fcc Pt(100)/cubic CoSi₂(110) junction, lattice match 2 by ML-r2SCAN+rVV10 -> shortest interfacial contact distance 2.33 angstrom